compound & symmetry & theory & remark & result \\
\hline
MnIn2Te2S2 & C2/m & ML-r²SCAN and HSE06 & - & ε(0) 14 \\
glassy Sb$_{36}$Te$_{64}$ & - & ML-r²SCAN+rVV10 & a learned potential made the glass & formation energy E$_{f}$ 0.0 eV per atom \\